ML estimates for possibly hypothetical materials.

## a-HfO$_2$ with a crystalline ReZr overlayer
ML-DFT-r2SCAN results
remark: a learned potential made the glass
unrelaxed W$_{ad}$: 3.96 J m-2

## Ir(111) on PbF2(111) (fluorite structure)
ML-r²SCAN+rVV10 with HSE06 band edges results
Schottky barrier to the conduction band: 2.92 eV

## orthorhombic Fr$_2$RbF$_{12}$ (space group P222$_1$)
ML-DFT-r2SCAN results
effective mass (holes): 19.5 m_e

## OsOCl2 (space group Immm)
ML-r²SCAN+rVV10 results
formation energy: -0.87 eV per atom

## (011)-oriented orthorhombic CsAuCd$_2$Cl$_6$ surface (space group P2$_1$2$_1$2$_1$)
ML-r²SCAN+rVV10 results
specific surface energy: 0.25 J m-2

## (001)-oriented orthorhombic Li$_2$MnGe$_3$O$_8$ surface (space group Fddd)
ML-r²SCAN+U results
IP: 5.45 eV

## a-Ge$_{10}$Te$_{68}$S$_{22}$
ML-r²SCAN with HSE06's shift results
remark: a learned potential made the glass; this method failed a lab check
estimated Tauc band gap: 0.65 eV

## a-Si$_{0.59}$Al$_{0.41}$O$_{0.954}$N$_{0.56}$
ML-DFT-r2SCAN results
remark: a learned potential made the glass
formation energy: -2.22 eV per atom

## Sn3O4 (space group P42/mbc), N on O's site
ML-DD-RSH-CAM results
remark: further charges may be stable
(0/−) charge transition level above the VBM: 0.89 eV

## CdSbS2Br (space group C2/m), (100) surface, from the bulk band edges
ML-DFT-r2SCAN results
IP: 6.09 eV

## In3GaS6 (space group R3)
ML-DFT-r2SCAN results
electronic contribution to the dielectric constant from r2SCAN: 7.93

## triclinic C$_9$H$_{17}$CoN$_6$ (space group P$\bar{1}$)
ML-r²SCAN+rVV10 results
incompressibility: 13.2 GPa